YSc2Al9 in P-3m1, trigonal by ML-r2SCAN → absorption of a small sphere in water (400 to 700 nm) 10.2 μm²/μm³
Ba2TmNbO6 in Fm-3m, cubic by ML-r2SCAN → hydrostatic bulk modulus 155 GPa